Crystal & Space group & System & Functional & Remark & Result \\
\hline
Fe2Pt2O7 & C2/c & - & ML-r2SCAN+U and HSE06 & - & static dielectric constant ε$_0$ 14.2 \\
Fe$_2$MgH$_4$Br$_4$ & Cm & evaluated at temperature T = 300 K & ML-r2SCAN+U+rVV10 & - & isotope-pure lattice thermal conductivity (LTC) 2.81 W/(m K) \\
Bi$_2$Li$_8$Na$_{16}$O$_{17}$ & P$\bar{1}$ & - & ML-HSE06 & - & estimated band gap E$_g$ 2.95 eV \\
C$_{16}$H$_{14}$NPS$_2$ & Pc & - & ML-r2SCAN+rVV10 & - & estimated band gap E$_g$ 3.00 eV \\
Cmc21 Si2N2O(110) on R-3m Bi2Te2Se(0001) & - & - & ML-r2SCAN+rVV10 with HSE06 band edges & - & ΔE$_v$ (Si$_2$N$_2$O relative to Bi$_2$Te$_2$Se) -1.28 eV \\
Ti$_2$Al$_2$BaO$_8$ & P2$_1$/c & - & ML-r2SCAN & - & electronic dielectric constant 2.98 \\
Ni6Pt4OF22 & P-1 & - & ML-r2SCAN+U & - & estimated band gap E$_g$ 0.99 eV \\
CdAu$_3$ & P6$_3$/mmc & - & ML-r2SCAN & - & estimated band gap E$_g$ 0.00 eV \\
AlNaGe$_2$O$_6$ & C2/c & - & ML-r2SCAN & - & formation energy -2.26 eV/atom \\
SiGe (Ge content 12.5%)/SiGe (Ge content 46.875%) heterostructure on Si$_{0.75}$Ge$_{0.25}$(001) & - & - & ML-HSE06 with spin–orbit coupling & this method failed a lab check & ΔE$_v$ (Si$_{0.875}$Ge$_{0.125}$ relative to Si$_{0.53125}$Ge$_{0.46875}$) -0.30 eV \\
HfRh3 on CdZnTe2(001) & - & - & ML-r2SCAN with HSE06 band edges & this method failed a lab check & barrier height Φ$_{Bn}$ 0.78 eV \\
MoOs on amorphous SiO2 & - & - & ML-r2SCAN & a learned potential made the glass & rigid work of separation 1.57 J/m^2 \\
AlAgBr$_4$ & P1 & - & ML-r2SCAN and r2SCAN+rVV10 & - & electronic dielectric constant 3.27 \\
RhGaCa$_4$O$_7$ & Pm & rhodium–calcium anti-site defect pair, charge: 0 & ML-r2SCAN & - & defect formation energy E$_{form}$ of a closely spaced antisite pair 1.98 eV \\
Pt7Au3Zn2 & Fmmm & - & ML-r2SCAN & - & plasma frequency 5.11 eV \\
BaZnSnTe4 & Fdd2 & Al on Sn's site & ML-HSE06 & further charges may be stable & acceptor ionization energy (0/−1) 0.12 eV \\
amorphous SiO$_2$/HfO$_2$ gate stack with 75% Li–25% Zr oxide dipole layer & - & - & ML-r2SCAN & a learned potential made the glass; this method failed a lab check; the HfO2 is largely crystalline & change in threshold voltage -0.739 V \\
Li$_2$Si$_2$Se$_5$ & Cmcm & - & ML-r2SCAN+rVV10 & - & m$_h$* 1.53 m_e \\
Cu(001) on top of BaWO$_4$(101) & - & - & ML-r2SCAN+rVV10 with HSE06 band edges & - & barrier height Φ$_{Bn}$ 2.44 eV \\
ThGe(100) (Fm$\bar{3}$m) on top of GaSb(110) (F$\bar{4}$3m) & - & - & ML-r2SCAN+rVV10 with HSE06 band edges & this method failed a lab check & barrier height Φ$_{Bn}$ 0.47 eV \\
BiInCdTe & R3m & - & ML-r2SCAN & - & formation energy -0.28 eV/atom \\
glassy (WO$_3$)$_{0.78}$(SiO$_2$)$_{0.22}$ & - & - & ML-r2SCAN & a learned potential made the glass & static dielectric constant 9.2 \\
KNbO$_3$/Ca$_{0.5}$Pb$_{0.5}$Hf$_{0.5}$Ge$_{0.5}$O$_3$ heterostructure on SrSnO$_3$(001) & - & - & an ML model of a dielectric-dependent hybrid with spin–orbit coupling & this method failed a lab check & ΔE$_c$ (Ca$_{0.5}$Pb$_{0.5}$Hf$_{0.5}$Ge$_{0.5}$O$_3$ relative to KNbO$_3$) 2.39 eV \\
H$_{19}$C$_{14}$NO$_5$ & P$\bar{1}$ & - & ML-r2SCAN+rVV10 & - & m$_h$* 10.2 m_e \\